Estimates from a network trained on simulations for real and hypothetical materials

Formula; Symmetry; Case; Functional; Remark; Result
Hf3O20Sn7; P41212; point defect V_Sn, in the growth that favours it most; ML-r²SCAN with HSE06 band edges; further charges may be stable; formation energy (EF = Eg/2) 7.3 eV
Co5Nb4Sb5; I-4; point defect V_Co, in the growth that favours it most; ML-r²SCAN+rVV10 with HSE06 band edges; further charges may be stable; formation energy (EF = Eg/2) 1.0 eV
Bi3LaSe6; P21/m; point defect As_Se, in the growth that favours it most; ML-r²SCAN+rVV10 with HSE06 band edges; further charges may be stable; formation energy (EF = Eg/2) 0.6 eV
Ba4HgO16Sn11; Pm; point defect Ba_Sn, in the growth that favours it most; ML-r²SCAN with HSE06 band edges; further charges may be stable; formation energy (EF = Eg/2) 0.8 eV
GeP; C2/m; interstitial H; an ML model of the study of a defect (r²SCAN+rVV10, against HSE06's band edges); further charges may be stable; E_form (mid-gap Fermi level, growth conditions favoring the defect) 1.5 eV
Ga2S2Te; Cc; point defect Ni_Ga, in the growth that favours it most; ML-r²SCAN+rVV10 with HSE06 band edges; further charges may be stable; formation energy (EF = Eg/2) 0.9 eV
MgZnSe2; P-4m2; interstitial H, in the growth that favours it most; ML-r²SCAN+rVV10 with HSE06 band edges; further charges may be stable; formation energy (EF = Eg/2) 1.9 eV
HfS3Sr; Pnma; point defect Nb_Hf, in the growth that favours it most; ML-r²SCAN with HSE06 band edges; further charges may be stable; formation energy (EF = Eg/2) 0.6 eV
SiC; R3m; P on C's site, in the growth that favours it most; ML-r²SCAN with HSE06 band edges; further charges may be stable; formation energy (EF = Eg/2) 1.3 eV
Sr3Yb2O7; Ima2; Yb on Sr's site, in the growth that favours it most; ML-r²SCAN with HSE06 band edges; further charges may be stable; formation energy (EF = Eg/2) 0.1 eV
ordered Cs0.5Li0.5GdO2; Cmcm; point defect Al_Cs, in the growth that favours it most; ML-r²SCAN with HSE06 band edges; further charges may be stable; formation energy (EF = Eg/2) 1.6 eV
Al2O5Si; Pnnm; point defect Sb_O, in the growth that favours it most; ML-r²SCAN with HSE06 band edges; further charges may be stable; formation energy (EF = Eg/2) 4.1 eV